monoclinic Mo₂O₁₁P₂ (Cm, No. 8) by ML-r²SCAN → bulk modulus 47.7 GPa
tetragonal Cu₂VZr₂ (I4/mmm, No. 139) by ML-PBEsol → bulk modulus 138 GPa